# Approximate values from a learned model (not first-principles results)

In₂GeAs₂ (Imm2), (010) slab by ML-r2SCAN+rVV10 -> surface energy γ 0.70 J m-2
Pu2TaSiAg2Se8 (P-3m1) by ML-r²SCAN -> bare plasma frequency ωpl 0.96 eV